Surrogate-model predictions

| Compound | Space group | Case | Method | Result |
|---|---|---|---|---|
| monoclinic HfO2 | P21/c | B on Hf's site next to interstitial Na | surrogate HSE06 | charge-conserving binding energy for B_Hf(-1) + Na_i(+1) → B_Hf–Na_i(0) 1.43 eV |
| 4H-SiC | P63mc | Si_i interstitial beside a F atom occupying a C site | surrogate HSE06 | fixed-charge binding energy for F_C(+1) + Si_i(0) → F_C–Si_i(+1) 4.01 eV |